Neural-network predictions for possibly hypothetical materials (not calculations).

Calculations on Pb3Bi10GeO20 (C2/m) with ML-r2SCAN yield a non-SOC r2SCAN band gap of 2.27 eV. Calculations on Cs2Lu4O7 (No. 162) with ML-r2SCAN yield a non-SOC r2SCAN band gap of 3.64 eV. With ML-r2SCAN, we obtain for Ce2Cs3Te6Tl (No. 12) a non-SOC r2SCAN band gap of 0.43 eV. With ML-r2SCAN, we obtain for Rb4NiAs4BrO11 (Cc) a non-SOC r2SCAN band gap of 1.99 eV. With ML-r2SCAN, we obtain for Ga3NdO7Sr (No. 35) (remark: 4f levels left out) a non-SOC r2SCAN band gap of 3.95 eV. With ML-r2SCAN, we obtain for Si7H3NO4Sc (P21/c) a non-SOC r2SCAN band gap of 1.60 eV. Calculations on HfO7Pa2 (No. 166) with ML-r2SCAN yield a non-SOC r2SCAN band gap of 3.18 eV. With ML-r2SCAN, we obtain for RbGeSbTe3 (P21/m) a non-SOC r2SCAN band gap of 0.77 eV.